Fe2ScSbS5 [C2] / ML-r²SCAN+rVV10 and r²SCAN / Fröhlich polaron constant α of conduction electrons: 1.40
RbCdCl3 [Pm-3m] / ML-r²SCAN+rVV10 and r²SCAN / Fröhlich polaron constant α of conduction electrons: 3.43
GdPdF5 [P-1, triclinic] / ML-DFT-r2SCAN / Fröhlich polaron constant α of conduction electrons: 8.1
SrTm2O4 [Pnma, orthorhombic] / ML-DFT-r2SCAN / Fröhlich polaron constant α of conduction electrons: 2.52
MgBaS2 [I-42d, tetragonal] / ML-DFT-r2SCAN / Fröhlich polaron constant α of conduction electrons: 2.10
RbTmS2 [R-3m, rhombohedral] / ML-r²SCAN+rVV10 and r²SCAN / Fröhlich polaron constant α of conduction electrons: 1.92
Ba2SnSe2S2 [Ama2, orthorhombic] / ML-r²SCAN+rVV10 and r²SCAN / Fröhlich polaron constant α of conduction electrons: 1.80
KAg2TaS4 [Ama2, orthorhombic] / ML-DFT-r2SCAN / Fröhlich polaron constant α of conduction electrons: 3.08
Li6Zn3Mo3N8 [P2/m] / ML-DFT-r2SCAN / Fröhlich polaron constant α of conduction electrons: 1.05
SrTiN2 [Cmce, orthorhombic] / ML-DFT-r2SCAN / Fröhlich polaron constant α of conduction electrons: 1.36
Cd4Ga6O12Te [I-43m, cubic] / ML-DFT-r2SCAN / Fröhlich polaron constant α of conduction electrons: 1.26
SrHf2O5 [C2/m] / ML-DFT-r2SCAN / Fröhlich polaron constant α of conduction electrons: 3.60